Calculated results with some random noise added

{"formula": "2H-WSe2", "sg": "#194", "case": "nearest-neighbor N_Se–Cl_Se pair", "xc": "approximate HSE", "binding energy of the complex (positive means attraction) for Cl_Se• + N_Se′ -> (Cl_Se–N_Se)× [eV]": 0.66}
{"formula": "beta-Si3N4", "sg": "P63/m", "case": "C on N's site next to a vacancy of N", "xc": "approximate HSE", "binding energy of the complex (positive means attraction) for C_N′ + V_N′ -> (C_N–V_N)′′ [eV]": -0.44}
{"formula": "diamond cubic Si", "sg": "#227", "case": "nearest-neighbor Se_Si–Au_Si pair", "xc": "approximate HSE", "binding energy of the complex (positive means attraction) for Au_Si′ + Se_Si× -> (Au_Si–Se_Si)′ [eV]": 1.44}
{"formula": "tetragonal GeO2", "case": "nearest-neighbor N_O–Al_Ge pair", "xc": "approximate HSE", "binding energy of the complex (positive means attraction) for Al_Ge′ + N_O× -> (Al_Ge–N_O)′ [eV]": 0}
{"formula": "4H-SiC", "sg": "P63mc", "case": "Cl on C's site next to P on Si's site", "xc": "approximate HSE", "binding energy of the complex (positive means attraction) for Cl_C•• + P_Si• -> (Cl_C–P_Si)••• [eV]": -0.26}
{"formula": "monoclinic HfO2", "case": "nearest-neighbor Sn_Hf–Mg_Hf pair", "xc": "approximate HSE", "remark": "the host may rearrange around Mg_Hf–Sn_Hf(+1); a lower state of Mg_Hf–Sn_Hf(+1) may be missing; the host may rearrange around Mg_Hf(+1)", "binding energy of the complex (positive means attraction) for Mg_Hf• + Sn_Hf× -> (Mg_Hf–Sn_Hf)• [eV]": -0.02}
{"formula": "α-Al2O3", "sg": "#167", "case": "nearest-neighbor N_O–Hf_Al pair", "xc": "approximate HSE", "remark": "Hf_Al–N_O(+4) may not be converged", "binding energy of the complex (positive means attraction) for Hf_Al• + N_O••• -> (Hf_Al–N_O)•••• [eV]": -1.15}
{"formula": "zinc-blende GaAs", "sg": "F-43m", "case": "In on Ga's site next to a vacancy of As", "xc": "approximate HSE", "remark": "v_As can rearrange into a lower defect", "binding energy of the complex (positive means attraction) for E_F at midgap [eV]": 0.29}
{"formula": "Si2N2O", "sg": "#36", "case": "nearest-neighbor V_Si–V_O pair", "xc": "approximate HSE", "remark": "the host may rearrange around v_Si(-2); v_Si can rearrange into a lower defect", "binding energy of the complex (positive means attraction) for E_F at midgap [eV]": 2.93}
{"formula": "α-GaN", "case": "nearest-neighbor N_i–In_Ga pair", "xc": "approximate HSE", "binding energy of the complex (positive means attraction) for In_Ga× + N_i• -> (In_Ga–N_i)• [eV]": -0.4}
{"formula": "2H-MoS2", "sg": "P63/mmc", "case": "Cl on S's site next to Cl on S's site", "xc": "approximate HSE", "remark": "Cl_S–Cl_S(+2) has its parts in two layers", "binding energy of the complex (positive means attraction) for Cl_S• + Cl_S• -> (Cl_S–Cl_S)•• [eV]": 0.14}
{"formula": "alpha-quartz SiO2", "sg": "#154", "case": "nearest-neighbor S_O–F_O pair", "xc": "approximate HSE", "remark": "F_O–S_O(+1) has rearranged away from the named sites", "binding energy of the complex (positive means attraction) for F_O• + S_O× -> (F_O–S_O)• [eV]": 0.44}
{"formula": "monoclinic ZrO2", "case": "nearest-neighbor Y_Zr–Al_Zr pair", "xc": "approximate HSE", "binding energy of the complex (positive means attraction) for Al_Zr′ + Y_Zr′ -> (Al_Zr–Y_Zr)′′ [eV]": 0.16}
{"formula": "InGaZnO4", "sg": "P2/m", "case": "Ga on Zn's site next to W on In's site, an ordered alloy", "xc": "approximate HSE", "binding energy of the complex (positive means attraction) for neutral defects [eV]": -0.35}
{"formula": "C-type Sc2O3", "case": "nearest-neighbor Zr_Sc–Zr_Sc pair", "xc": "approximate HSE", "binding energy of the complex (positive means attraction) for Zr_Sc′ + Zr_Sc• -> (Zr_Sc–Zr_Sc)× [eV]": 1.07}
{"formula": "zinc blende SiGe", "case": "nearest-neighbor V_Si–V_Si pair, atomically ordered alloy", "xc": "approximate HSE", "remark": "v_Si–v_Si(+1) can rearrange into a lower defect; v_Si–v_Si can rearrange into a lower defect", "binding energy of the complex (positive means attraction) for V_Si× + V_Si• -> (V_Si–V_Si)• [eV]": 0.92}